Estimates, from a fitted model

Columns: ML-estimated energy gap [eV]; ML-estimated thermal conductivity κ [W/m·K]; ML-estimated formation enthalpy [eV/atom]
Mo₀.₇₁W₀.₂₉S₂, 2.0 74 -0.96
Ba2.55Sr0.45Ho2P4S16, 3.3 0.9 -1.38
TmH2S2Cl, 3.7 1.8 -1.31
CsKBr₂, 6.9 1.2 -2.07
Rb₂RhN₂, 0.77 2.6 -0.15
Mg2Al2Er3Ag3S11, 2.7 0.9 -1.51
CaPdSe2, 0.71 2.0 -1.18
Cs₂AgBi₀.₁₈Sb₀.₈₂Br₆, 2.1 0.36 -1.23
SrLa₂Pt₃O₁₀, 1.6 3.1 -2.03
Tb(InSe₂)₃, 1.0 0.69 -1.01
Mg2YGaTe5, 1.2 1.0 -1.03
FeSbO2I, 2.1 1.8 -1.16
Ni₀.₉₉Co₀.₀₁BO₃, 1.8 14 -1.90
Cu₂Fe₆S₁₅, 0.49 4.6 -0.48
Cs6InSb2.37As0.63, 0.80 0.41 -0.59
Hg₂.₉Cd₀.₁FeS₄F, 1.6 0.68 -0.59